B2Ta2Zr [P4/mbm, No. 127] was studied in ML-r2SCAN, where its room-temperature resistivity equals 17.1 μΩ-cm. La17Nd15O48 [P-1] was studied in ML-r2SCAN (remark: without LO-TO splitting), where its highest-frequency Γ mode without LO–TO splitting equals 572 cm-1. Within ML-r2SCAN+rVV10, C7H3RbN2O6 [C2/c, No. 15] (remark: without LO-TO splitting) is found to have a highest-frequency Γ mode without LO–TO splitting of 3182 cm-1. Within ML-r2SCAN+rVV10 with HSE06 band edges, a MgSiN2(010) [Pna21]/HfO2(110) [Fm-3m] junction is found to have a VBO (MgSiN2 − HfO2) of 1.39 eV. Nb5Se4(110) [I4/m] on LaRhO3(001) [Pnma] was studied in ML-r2SCAN+rVV10 with HSE06 band edges (remark: this method failed a lab check), where its n-type Schottky barrier height equals 0.88 eV. InP2Pt8 [Immm, No. 71] was studied in ML-r2SCAN, where its estimated band gap equals 0.00 eV. amorphous silicon hafnium oxynitride (Si0.96Hf0.04O1.021N0.653) was studied in ML-r2SCAN+rVV10 (remark: a learned potential made the glass), where its formation energy E_f equals -2.14 eV/atom. Within ML-r2SCAN with hybrid band edges, a-Al0.5Y0.5O1.29N0.14 on WS2 monolayer (remark: a learned potential made the glass; this method failed a lab check) is found to have a CBO (Al0.5Y0.5O1.29N0.14 minus WS2) of 2.71 eV. NaNbO3/Ca0.5Pb0.5Hf0.25Ge0.75O3 on BaTiO3(001) was studied in an ML model of a dielectric-dependent hybrid with spin–orbit coupling (remark: this method failed a lab check), where its VBO (NaNbO3 − Ca0.5Pb0.5Hf0.25Ge0.75O3) equals -0.90 eV. Within ML-r2SCAN+rVV10 with HSE06 band edges, Ta(100) [Im-3m] on AgSbF6(100) [Ia-3] (remark: this method failed a lab check) is found to have an n-type Schottky barrier height of 0.06 eV. K dissolved in Ir at 500 K was studied in ML-r2SCAN, where its free energy change per solute atom on segregation from the bulk to grain boundaries equals -2.13 eV. CrMo on amorphous HfO2 was studied in ML-r2SCAN (remark: a learned potential made the glass), where its work of adhesion Wad for rigid separation equals 2.82 J m-2.